Output of a DFT surrogate for materials that may not exist.

When a ruthenium substitutional on cerium in CeBi₆O₁₂ (P1̄) is calculated with ML-DFT-HSE06 (remark: further charges may be stable), the charge-state transition level (0/-) referenced to the VBM is 1.18 eV. When triclinic Sc2Te2H8C11 (P-1) is calculated with ML-r2SCAN+rVV10, the electron band mass is 2.24 m₀. When tetragonal ZrTi3Si2O12 (I41md) is calculated with ML-DFT-r2SCAN, the electron band mass is 2.9 m₀. We ran ML-DFT-r2SCAN on tetragonal In5Cu5Pt3Rh2 (P4/nmm) and found that its r2SCAN plasma frequency is 4.90 eV.